Estimates, from a fitted model

Each compound, then its ML-estimated band gap E_g [eV]
Ge0.76Sn0.24S = 1.43
As1 Ca1 K1 O4 = 5.43
Ca0.4Sr1.6MnWO6 = 2.30
Ba1 Cr6 La2 S13 = 1.01
Ga2SiBaTe6 = 1.41
Cu7MnSe5I0.97Br0.03 = 1.17
Cu2Pb(SbSe3)2 = 0.89
Cd1 Na2 S6 Zr2 = 2.23
Er1 Rb1 Se3 Zn1 = 2.54
Mo0.34Ge0.66S1.44Se0.56 = 1.48
B8 Cs1 = 2.13
Ag0.95Rb0.05F = 3.02
KAlSe2 = 3.54
KSnI0.89Br2.11 = 2.24
Cd1 Cr2 Ni1 O8 [C2/m] = 1.62
Cd1.685In2.21Sb0.3S4.7 = 2.23
Cs2K0.97Rb0.03ScCl6 = 5.55
Lu2Te2Cr1.9Ce0.1O13 = 2.27
FeAg0.7Cu0.3S2 = 0.59
Cs2AgBiBr3.37I2.63 [Fm-3m] = 2.08
Ag2 Cd1 Ge1 Se4 = 1.42
ZnAl1.4In0.6S4 = 3.28
Hf2RuS6 = 0.87
Er0.7P0.3S2 = 2.59